{"compound": "LiCdSb", "space_group": "F-43m", "system": "(1 1 0) surface plane", "method": "ML-r²SCAN", "surface energy γ [J/m²]": 0.46}